Estimates from a network trained on simulations for known or invented materials

Calculations on La4Ga2S3F12 (space group P-4) with ML-r2SCAN yield a shear modulus G of 40.6 GPa.